Machine-learning estimates, not calculations

surrogate r2SCAN+rVV10 predicts that SmRh(111) [Pm-3m] grown on Pd3Sn(111) [Pm-3m] has a work of interfacial separation of 2.9 J/m².
surrogate r2SCAN+rVV10 predicts that TiAlN2(001) [P4/mmm] [rock salt (100)] grown on Ti5Si4(001) [P4_12_12] has a work of interfacial separation of 3 J/m².
surrogate r2SCAN+rVV10 predicts that NdCd(100) [Pm-3m] grown on ZrNi3(10-10) [P6_3/mmc] has a work of interfacial separation of 3.4 J/m².
surrogate r2SCAN+rVV10 predicts that YAlO3(110) [Pnma] grown on LiTa3O8(010) [C2/c] has a work of interfacial separation of 2.4 J/m².
surrogate r2SCAN+rVV10 predicts that LaTaO4(001) [P2_1/c] grown on GeO2(10-10) [P3_121] has a work of interfacial separation of 2 J/m².
surrogate r2SCAN+rVV10 predicts that the TiN(001)/antifluorite-structured Li2O(110) interface (remark: this method failed a lab check: a work of adhesion's change between two substrates) has a work of separation (WoS) of 0.9 J/m².
surrogate r2SCAN+rVV10 predicts that Pnma MoGe2(001) on Fm-3m Ir(111) has a work of interfacial separation of 4.3 J/m².
surrogate r2SCAN+rVV10 gives PdSb2(111) [Pa-3] grown on Al2O3(01-12) [R-3c] (remark: this method failed a lab check: work of separation) a work of interfacial separation of 0.9 J/m².
surrogate r2SCAN+rVV10 gives Al2TiO5(010) [Cmcm] grown on MoTe2(0001) [P6_3/mmc] a work of interfacial separation of 0.4 J/m².
surrogate r2SCAN+rVV10 gives TiH2(101) [I4/mmm] grown on Sb(0001) [R-3m] a work of interfacial separation of 0.8 J/m².
surrogate r2SCAN+rVV10 predicts that CuScS2(11-20) [P3m1] grown on ZnIn2Te4(001) [I-4] has a work of interfacial separation of 1 J/m².
surrogate r2SCAN+rVV10 predicts that Ni3Se2(10-11) [R32] grown on BaNbO3(100) [Pm-3m] has a work of interfacial separation of 1.4 J/m².